Machine-learned estimates follow: all values approximate what the named method would give, and none is a calculation or measurement. Some random noise has been added.

Method: ML-estimated HSE06; property: binding energy (drop in energy from two distant neutral defects to one neutral pair); structure: one Co atom in place of a host Te atom directly beside one Pt atom adsorbed on the sheet in monolayer MoTe2; value: about 2.6 eV.
For a complex of Nb on the Cd sublattice and one S atom in place of a host Te atom at nearest-neighbour separation in zinc-blende CdTe, ML-estimated HSE06 gives the neutral complex binding energy as 0.3 eV.
We consider the Pd(001)/bixbyite-type In2O3(110) junction incorporating P at 1.11 monolayer coverage (remark: this method failed a lab check: a work of adhesion's change between two substrates), for which the ML-estimated r2SCAN+rVV10 work of separation is about 1.3 J/m2.
Our ML-estimated r2SCAN estimate of the relaxed adhesion energy (work per area to split the interface, minimized over which surface keeps the impurity) for Ti2N(110) (anti-rutile structure) coated with NiAl(110), with a sheet density of 6.3e14 S atoms per cm² at the boundary (remark: not checked against measurements) is about 0.50 J/m².
With exchange and correlation described by ML-estimated r2SCAN, the segregation energy for an extra B atom between lattice sites at the interface of Si(111) with an overlayer of RhGa (remark: an idealized interface) is -2.49 eV.
We report the ML-estimated HSE06 neutral-state binding energy for the Mn-on-Te substitution directly beside an extra H atom on the monolayer in monolayer MoTe2 as 2.0 eV.
The value we adopt for the ML-estimated HSE06 defect-pair binding energy of Ge occupying one Zn site paired with interstitial Ta at nearest-neighbour distance in ZnS (remark: all defects neutral) is about 2.53 eV.
Q: What is the ML-estimated HSE06 attachment energy (one extra neutral interstitial joining a neutral cluster, positive if bound) for a vacancy with two Te on neighbouring lattice sites in silicon with a single Cu interstitial attached? A: 2.99 eV.
When a single Ru interstitial at the junction of Mo3Si and Si(111) (remark: an idealized interface) is treated with ML-estimated r2SCAN, the interface segregation energy is about -1.67 eV.
Evaluating the binding energy (separated minus paired, all defects neutral) for a defect pair in monolayer WSe2 with a single Se vacancy next to P at a site normally held by W with ML-estimated HSE06 gives 1.8 eV.
ML-estimated HSE06 puts the overall binding energy for the dopant-decorated vacancy InSnV in germanium (remark: all defects neutral) at 1.4 eV.
Modelling a layer of Nb(110) on a substrate of SrO-ended cubic perovskite-type SrTiO3(001) with 1/4 ML of C sandwiched between them (remark: not checked against measurements) with ML-estimated r2SCAN, one finds that the work of separation after relaxation is 0.9 J/m².
Using ML-estimated r2SCAN, we find that the work of separation after relaxation for the Ir(111)/M′-fergusonite-type YTaO4(010) boundary decorated with 7.5e14 atoms/cm² of Al (remark: not checked against measurements) is 1.13 J/m².
For the nearest-neighbour pair of an interstitial Ni atom and the H_O substitutional defect in Al2O3 (R-3c), we find the ML-estimated HSE06 pair dissociation energy (energy needed to split the neutral pair into isolated neutral defects) to be 4.9 eV.
Q: What is the ML-estimated r2SCAN+rVV10 relaxed work of separation for the Cd(0001)/Al-ended aluminium diboride-type AlB2(0001) stack with 11.0 H atoms per square nanometre between the layers (remark: this method has passed no lab check, and failed one on pairs that react)? A: 0.57 J/m².
Applied to the Zr interstitial where HfGe (FeB type) meets Si(001) (remark: an idealized interface), ML-estimated r2SCAN gives the best-site segregation energy (interface minus semiconductor interior) as about -3.7 eV.
ML-estimated r2SCAN | a single Mg atom replacing Ge at the TiPt3/Ge(001) interface (remark: an idealized interface) | interface segregation energy (lowest-energy interface site minus semiconductor bulk site) | -1.1 eV
